{"compound": "amorphous Nb₀.₆₈Ta₀.₂W₀.₁₂O₂.₅₆", "method": "ML-r2SCAN with HSE06's shift", "remark": "a learned potential made the glass; this method failed a lab check", "estimated Tauc gap [eV]": 4.09}
{"compound": "amorphous aluminum lanthanum oxynitride (La/(Al+La) = 0.09, N/(N+O) = 0.25)", "method": "ML-r2SCAN with HSE06's shift", "remark": "a learned potential made the glass; this method failed a lab check", "estimated Tauc gap [eV]": 4.99}
{"compound": "amorphous Nb₀.₆₂Pb₀.₀₄Ge₀.₂₇As₀.₀₇", "method": "ML-r2SCAN with HSE06's shift", "remark": "a learned potential made the glass; this method failed a lab check", "estimated Tauc gap [eV]": 2.70}
{"compound": "amorphous Ta₀.₅₆Te₀.₄₄O₂.₂₈", "method": "ML-r2SCAN with HSE06's shift", "remark": "a learned potential made the glass; this method failed a lab check", "estimated Tauc gap [eV]": 4.00}
{"compound": "amorphous As₀.₀₉Sb₀.₂₁Se₀.₇", "method": "ML-r2SCAN with HSE06's shift", "remark": "a learned potential made the glass; this method failed a lab check", "estimated Tauc gap [eV]": 1.28}
{"compound": "amorphous silicon barium oxynitride (Ba/(Si+Ba) = 0.06, N/(N+O) = 0.57)", "method": "ML-r2SCAN with HSE06's shift", "remark": "a learned potential made the glass; this method failed a lab check", "estimated Tauc gap [eV]": 4.89}
{"compound": "amorphous aluminum hafnium silicon oxynitride (Hf/(Al+Hf+Si) = 0.36, Si/(Al+Hf+Si) = 0.24, N/(N+O) = 0.12)", "method": "ML-r2SCAN with HSE06's shift", "remark": "a learned potential made the glass; this method failed a lab check", "estimated Tauc gap [eV]": 4.92}
{"compound": "amorphous Ni73Zr27 oxide", "method": "ML-r2SCAN with HSE06's shift", "remark": "a learned potential made the glass; this method failed a lab check", "estimated Tauc gap [eV]": 4.37}
{"compound": "amorphous Zr₀.₈₅Sr₀.₁₅O₁.₈₅", "method": "ML-r2SCAN with HSE06's shift", "remark": "a learned potential made the glass; this method failed a lab check", "estimated Tauc gap [eV]": 5.17}
{"compound": "amorphous Nb₀.₇₈Y₀.₁₈Zr₀.₀₄O₂.₃", "method": "ML-r2SCAN with HSE06's shift", "remark": "a learned potential made the glass; this method failed a lab check", "estimated Tauc gap [eV]": 4.27}
{"compound": "amorphous Hf46Al35Ni19 oxynitride with 22% N", "method": "ML-r2SCAN with HSE06's shift", "remark": "a learned potential made the glass; this method failed a lab check", "estimated Tauc gap [eV]": 3.87}
{"compound": "amorphous Ge₀.₁₅Sb₀.₄₅Se₀.₄", "method": "ML-r2SCAN with HSE06's shift", "remark": "a learned potential made the glass; this method failed a lab check", "estimated Tauc gap [eV]": 0.57}